Estimates for ideal, clean interfaces

Formula & Theory & Remark & W_sep [J/m2] \\
\hline
Pm-3m SrHg(100) on P42/mnm IrO2(110) & ML-r2SCAN+rVV10 & - & 3.41 \\
iridium oxide (100) (P4_2/mnm) on tantalum carbide (100) (Fm-3m) & ML-r2SCAN+rVV10 & - & 3 \\
tantalum triselenide (10-2) (P2_1/m) on YbHg(110) (Pm-3m) & ML-r2SCAN+rVV10 & - & 1.71 \\
lanthanum aluminate (11−20) (rhombohedral perovskite structure)/palladium(001) interface & ML-r2SCAN+rVV10 & this method failed a lab check: a work of adhesion's change between two substrates & 1.42 \\
niobium nitride (100) (Fm-3m) on Ti6Ge5(010) (Ibam) & ML-r2SCAN+rVV10 & - & 2.34 \\
P-3m1 Nd2O2S(0001) on R-3m RbHoO2(10-14) & ML-r2SCAN+rVV10 & - & 0.94 \\
P-62m Pt2Ge(10-10) on I4/mmm NbGa3(101) & ML-r2SCAN+rVV10 & - & 3.4 \\
thulium(0001) (P6_3/mmc) on RbSmS2(0001) (R-3m) & ML-r2SCAN+rVV10 & this method failed a lab check: work of separation & 0.31 \\